Machine-learning estimates, not calculations

| Crystal | Symmetry | System | Theory | Result |
|---|---|---|---|---|
| cubic diamond (carbon) | - | Va_C-Kᵢ associate | estimated HSE | complex binding energy ((Va_C-Kᵢ)[0] formed from Va_C[−1] + Kᵢ[+1], energy cost of separating the pair) 4.7 eV |
| β-Si3N4 | P63/m | B on Si's site next to a vacancy of Si | ML-predicted HSE | complex binding energy ((B_Si-Va_Si)[−1] formed from B_Si[−1] + Va_Si[0], energy cost of separating the pair) 0.75 eV |